Rough figures, taken from calculations and perturbed at random

Formula & Space group & System & Method & Remark & Result \\
\hline
ordered Hf$_{0.5}$Zr$_{0.5}$O$_2$ & Pc, No. 7 & nitrogen dopant on an oxygen site complexed with a tantalum dopant on a hafnium site, an ordered alloy & approximate HSE & some electrons of N_O–Ta_Hf(-5) may be the host's own; N_O–Ta_Hf(-5) may not be converged; some electrons of Ta_Hf(-4) may be the host's own & pair binding energy (($\mathrm{N_{O}}$-$\mathrm{Ta_{Hf}}$)$^{5-}$ from $\mathrm{N_{O}}^{1-}$ + $\mathrm{Ta_{Hf}}^{4-}$, positive if bound) -0.13 eV \\
alpha-aluminum(III) oxide & - & chlorine dopant on an oxygen site complexed with a zirconium dopant on an aluminum site & approximate HSE & - & pair binding energy (neutral pair from neutral constituents, positive if bound) 1.92 eV \\
wurtzite AlN & P63mc & O on N's site next to a vacancy of N & approximate HSE & - & pair binding energy (($\mathrm{O_{N}}$-$\mathrm{V_{N}}$)$^{2-}$ from $\mathrm{O_{N}}^{1-}$ + $\mathrm{V_{N}}^{1-}$, positive if bound) 1.25 eV \\